Y2AsBr2 in P63/mmc / ML-DFT (r2SCAN) / plasma frequency 2.7 eV
SrAuAl6 in P4/mmm / ML-DFT (r2SCAN) / plasma frequency 4.6 eV
FePd4Pt4 in I4/mmm / ML-DFT (r2SCAN) / plasma frequency 5.7 eV
FeHgSn2 in P-3m1 / ML-DFT (r2SCAN) / plasma frequency 5.1 eV
SrCu3Zn in Imma / ML-DFT (r2SCAN) / plasma frequency 4.6 eV
Sc4P2Te in R-3m / ML-r2SCAN+rVV10 / plasma frequency 2.4 eV
La3Sc8ZnIr7 in Cmcm / ML-DFT (r2SCAN) / plasma frequency 2.2 eV
BaSrAgGe in F-43m / ML-DFT (r2SCAN) / plasma frequency 3.4 eV
ordered Sr0.6Ca0.4 in R3c / ML-DFT (r2SCAN) / plasma frequency 1.7 eV
Co2NbMoS6 in C2/m / ML-r2SCAN+rVV10 / plasma frequency 1.1 eV
La2Au4ZnAg3 in P-4m2 / ML-DFT (r2SCAN) / plasma frequency 4.3 eV
Zr2Ru5Ge in Pbam / ML-DFT (r2SCAN) / plasma frequency 3.3 eV
Sc3Co8Ga in R3m / ML-DFT (r2SCAN) / plasma frequency 2.9 eV
Cr5Sn5Te9S6 in Pmm2 / ML-r2SCAN+rVV10 / plasma frequency 1.9 eV
LaBeAlZnGa in P4/nmm / ML-DFT (r2SCAN) / plasma frequency 4.2 eV
Y2CoN2 in I4/mmm / ML-DFT (r2SCAN) / plasma frequency 2.2 eV
Mo3Ir2C in P4_132 / ML-DFT (r2SCAN) / plasma frequency 2.0 eV
LiPdAl2 in Fm-3m / ML-DFT (r2SCAN) / plasma frequency 7.3 eV
CuO2Fe2 in C2/c / ML-r2SCAN+rVV10 / plasma frequency 1.5 eV
SrCa2Zn2Ru2 in R-3m / ML-DFT (r2SCAN) / plasma frequency 2.7 eV
LaPdNAu in R-3m / ML-DFT (r2SCAN) / plasma frequency 3.5 eV
Hf8Fe23SiGe14 in P2_1/m / ML-DFT (r2SCAN) / plasma frequency 1.4 eV
Ba2Li4Ga3BiPd7 in Imma / ML-DFT (r2SCAN) / plasma frequency 3.3 eV
Al2HSi2 in Immm / ML-DFT (r2SCAN) / plasma frequency 7.4 eV
Lu2PtC in R-3m / ML-DFT (r2SCAN) / plasma frequency 3.0 eV
Ca5Sn2Ge in R-3m / ML-DFT (r2SCAN) / plasma frequency 1.3 eV
TaNi6Zn5 in Cmmm / ML-DFT (r2SCAN) / plasma frequency 3.8 eV
Ba3Al2Ge3 in Pnma / ML-DFT (r2SCAN) / plasma frequency 0.8 eV
BaIr in Cmcm / ML-DFT (r2SCAN) / plasma frequency 3.2 eV
NdZn2Si2 in I4/mmm / ML-DFT (r2SCAN) / plasma frequency 5.4 eV
Ba3Pd7In2 in R-3m / ML-DFT (r2SCAN) / plasma frequency 3.0 eV
YScCu2As4 in P4mm / ML-DFT (r2SCAN) / plasma frequency 5.3 eV